{"formula": "In0.125Al0.4375Ga0.4375Sb/Hg0.0625Cd0.9375Se on GaSb(001)", "xc": "ML-HSE06 + spin-orbit coupling", "remark": "this method failed a lab check", "ΔEc (Hg0.0625Cd0.9375Se relative to In0.125Al0.4375Ga0.4375Sb) [eV]": -1.12}
{"formula": "AlSb–In0.5Al0.5As0.0625Sb0.9375 heterointerface on a (001) InP substrate", "xc": "ML-HSE06 + spin-orbit coupling", "remark": "this method failed a lab check", "ΔEc (In0.5Al0.5As0.0625Sb0.9375 relative to AlSb) [eV]": -0.03}
{"formula": "InAlSb (In content 93.75%)–InGaSb (In content 87.5%) heterointerface on a (001) In0.8125Ga0.1875Sb substrate", "xc": "ML-HSE06 + spin-orbit coupling", "remark": "this method failed a lab check", "ΔEc (In0.875Ga0.125Sb relative to In0.9375Al0.0625Sb) [eV]": -0.12}
{"formula": "ZnCdSe (Zn content 18.75%)–In0.5625Al0.1875Ga0.25As heterointerface on a (001) GaAs substrate", "xc": "ML-HSE06 + spin-orbit coupling", "remark": "this method failed a lab check", "ΔEc (In0.5625Al0.1875Ga0.25As relative to Zn0.1875Cd0.8125Se) [eV]": 0.29}
{"formula": "In0.3125Al0.6875P0.5Sb0.5–Al0.125Ga0.875As0.5625Sb0.4375 heterointerface on a (001) InP substrate", "xc": "ML-HSE06 + spin-orbit coupling", "remark": "this method failed a lab check", "ΔEc (Al0.125Ga0.875As0.5625Sb0.4375 relative to In0.3125Al0.6875P0.5Sb0.5) [eV]": -0.30}
{"formula": "In0.125Ga0.875As0.125Sb0.875–InAsP (P content 62.5%) heterointerface on a (001) InAs substrate", "xc": "ML-HSE06 + spin-orbit coupling", "remark": "this method failed a lab check", "ΔEc (InAs0.375P0.625 relative to In0.125Ga0.875As0.125Sb0.875) [eV]": -0.40}
{"formula": "In0.3125Ga0.6875As0.375P0.625–In0.4375Ga0.5625As0.0625P0.9375 heterointerface on a (001) Al0.5625Ga0.4375As substrate", "xc": "ML-HSE06 + spin-orbit coupling", "remark": "this method failed a lab check", "ΔEc (In0.4375Ga0.5625As0.0625P0.9375 relative to In0.3125Ga0.6875As0.375P0.625) [eV]": 0.11}
{"formula": "InAlAs (In content 31.25%)–Al0.8125Ga0.1875As0.5P0.5 heterointerface on a (110) GaAs0.25P0.75 substrate", "xc": "ML-HSE06 + spin-orbit coupling", "remark": "this method failed a lab check", "ΔEc (Al0.8125Ga0.1875As0.5P0.5 relative to In0.3125Al0.6875As) [eV]": 0.17}
{"formula": "AlAsSb (Sb content 31.25%)–Al0.8125Ga0.1875As0.875Sb0.125 heterointerface on a (001) InP substrate", "xc": "ML-HSE06 + spin-orbit coupling", "remark": "this method failed a lab check", "ΔEc (Al0.8125Ga0.1875As0.875Sb0.125 relative to AlAs0.6875Sb0.3125) [eV]": -0.04}
{"formula": "Al0.8125Ga0.1875As/In0.8125Al0.1875As on GaAs(001)", "xc": "ML-HSE06 + spin-orbit coupling", "remark": "this method failed a lab check", "ΔEc (In0.8125Al0.1875As relative to Al0.8125Ga0.1875As) [eV]": -0.56}
{"formula": "Hg0.375Zn0.625S0.625Se0.375/Si0.125Ge0.75Sn0.125 on GaAs(001)", "xc": "ML-HSE06 + spin-orbit coupling", "remark": "this method failed a lab check", "ΔEc (Si0.125Ge0.75Sn0.125 relative to Hg0.375Zn0.625S0.625Se0.375) [eV]": 0.47}
{"formula": "In0.25Ga0.75As0.3125Sb0.6875–InAlSb (In content 12.5%) heterointerface on a (001) InAs substrate", "xc": "ML-HSE06 + spin-orbit coupling", "remark": "this method failed a lab check", "ΔEc (In0.125Al0.875Sb relative to In0.25Ga0.75As0.3125Sb0.6875) [eV]": 0.78}
{"formula": "CdS0.375Se0.5625Te0.0625/In0.8125Ga0.1875As0.4375Sb0.5625 on GaSb(001)", "xc": "ML-HSE06 + spin-orbit coupling", "remark": "this method failed a lab check", "ΔEc (In0.8125Ga0.1875As0.4375Sb0.5625 relative to CdS0.375Se0.5625Te0.0625) [eV]": -0.01}
{"formula": "In0.875Al0.0625Ga0.0625As/ZnTe on GaSb(001)", "xc": "ML-HSE06 + spin-orbit coupling", "remark": "this method failed a lab check", "ΔEc (ZnTe relative to In0.875Al0.0625Ga0.0625As) [eV]": 1.48}
{"formula": "Al0.3125Ga0.6875As0.4375P0.5625/GaAs on GaAs(001)", "xc": "ML-HSE06 + spin-orbit coupling", "remark": "this method failed a lab check", "ΔEc (GaAs relative to Al0.3125Ga0.6875As0.4375P0.5625) [eV]": -0.17}
{"formula": "In0.0625Al0.6875Ga0.25N–Mg0.3125Cd0.25Zn0.4375O heterointerface on a (10−10) GaN substrate", "xc": "ML-HSE06 + spin-orbit coupling", "remark": "this method failed a lab check", "ΔEc (Mg0.3125Cd0.25Zn0.4375O relative to In0.0625Al0.6875Ga0.25N) [eV]": -1.02}
{"formula": "In0.3125Ga0.6875As0.75Sb0.25/Zn0.5625Mg0.4375Se0.125Te0.875 on In0.75Al0.25As(001)", "xc": "ML-HSE06 + spin-orbit coupling", "remark": "this method failed a lab check", "ΔEc (Zn0.5625Mg0.4375Se0.125Te0.875 relative to In0.3125Ga0.6875As0.75Sb0.25) [eV]": 1.23}
{"formula": "In0.4375Al0.5625As0.5625P0.4375/GaAs0.9375P0.0625 on GaAs0.9375P0.0625(001)", "xc": "ML-HSE06 + spin-orbit coupling", "remark": "this method failed a lab check", "ΔEc (GaAs0.9375P0.0625 relative to In0.4375Al0.5625As0.5625P0.4375) [eV]": -0.13}
{"formula": "AlGaN (Al content 37.5%)–CdMgO (Cd content 12.5%) heterointerface on a (10−10) GaN substrate", "xc": "ML-HSE06 + spin-orbit coupling", "remark": "this method failed a lab check", "ΔEc (Cd0.125Mg0.875O relative to Al0.375Ga0.625N) [eV]": -0.07}
{"formula": "In0.1875Al0.0625Ga0.75As/MgSe on InAs(110)", "xc": "ML-HSE06 + spin-orbit coupling", "remark": "this method failed a lab check", "ΔEc (MgSe relative to In0.1875Al0.0625Ga0.75As) [eV]": 1.17}
{"formula": "Al0.875Ga0.125As0.5625P0.4375–ZnCdS (Zn content 62.5%) heterointerface on a (001) Zn0.3125Mg0.6875S substrate", "xc": "ML-HSE06 + spin-orbit coupling", "remark": "this method failed a lab check", "ΔEc (Zn0.625Cd0.375S relative to Al0.875Ga0.125As0.5625P0.4375) [eV]": -0.26}
{"formula": "ZnCdSe (Zn content 43.75%)–In0.25Al0.75As0.25Sb0.75 heterointerface on a (001) GaSb substrate", "xc": "ML-HSE06 + spin-orbit coupling", "remark": "this method failed a lab check", "ΔEc (In0.25Al0.75As0.25Sb0.75 relative to Zn0.4375Cd0.5625Se) [eV]": 0.99}
{"formula": "Zn0.1875Cd0.8125Se/GaSb on In0.75Al0.25As(001)", "xc": "ML-HSE06 + spin-orbit coupling", "remark": "this method failed a lab check", "ΔEc (GaSb relative to Zn0.1875Cd0.8125Se) [eV]": 0.75}
{"formula": "AlAsSb (Sb content 18.75%)–InAlP (In content 56.25%) heterointerface on a (110) GaAs substrate", "xc": "ML-HSE06 + spin-orbit coupling", "remark": "this method failed a lab check", "ΔEc (In0.5625Al0.4375P relative to AlAs0.8125Sb0.1875) [eV]": 0.14}
{"formula": "InGaAs (In content 50%)–InGaP (In content 75%) heterointerface on a (001) GaAs substrate", "xc": "ML-HSE06 + spin-orbit coupling", "remark": "this method failed a lab check", "ΔEc (In0.75Ga0.25P relative to In0.5Ga0.5As) [eV]": 0.30}
{"formula": "In0.75Ga0.25As0.5625P0.4375–Ge heterointerface on a (001) AlAs0.875P0.125 substrate", "xc": "ML-HSE06 + spin-orbit coupling", "remark": "this method failed a lab check", "ΔEc (Ge relative to In0.75Ga0.25As0.5625P0.4375) [eV]": 0.29}
{"formula": "InAlAs (In content 18.75%)–InAlP (In content 56.25%) heterointerface on a (001) GaAs substrate", "xc": "ML-HSE06 + spin-orbit coupling", "remark": "this method failed a lab check", "ΔEc (In0.5625Al0.4375P relative to In0.1875Al0.8125As) [eV]": 0.01}
{"formula": "AlAsP (P content 56.25%)–Al0.8125Ga0.1875As0.875Sb0.125 heterointerface on a (001) AlAs0.4375P0.5625 substrate", "xc": "ML-HSE06 + spin-orbit coupling", "remark": "this method failed a lab check", "ΔEc (Al0.8125Ga0.1875As0.875Sb0.125 relative to AlAs0.4375P0.5625) [eV]": 0.13}
{"formula": "In0.0625Al0.4375Ga0.5N–InAlN (In content 18.75%) heterointerface on a (0001) GaN substrate", "xc": "ML-HSE06 + spin-orbit coupling", "remark": "this method failed a lab check", "ΔEc (In0.1875Al0.8125N relative to In0.0625Al0.4375Ga0.5N) [eV]": 0.01}
{"formula": "Cd0.3125Mg0.6875S0.9375Se0.0625/In0.25Al0.75P on Al0.4375Ga0.5625As0.625Sb0.375(110)", "xc": "ML-HSE06 + spin-orbit coupling", "remark": "this method failed a lab check", "ΔEc (In0.25Al0.75P relative to Cd0.3125Mg0.6875S0.9375Se0.0625) [eV]": 0.02}
{"formula": "InGaAs (In content 37.5%)–GaAsP (P content 68.75%) heterointerface on a (001) GaAs0.6875P0.3125 substrate", "xc": "ML-HSE06 + spin-orbit coupling", "remark": "this method failed a lab check", "ΔEc (GaAs0.3125P0.6875 relative to In0.375Ga0.625As) [eV]": 0.53}
{"formula": "InAs/In0.375Ga0.625As on InP(001)", "xc": "ML-HSE06 + spin-orbit coupling", "remark": "this method failed a lab check", "ΔEc (In0.375Ga0.625As relative to InAs) [eV]": 0.18}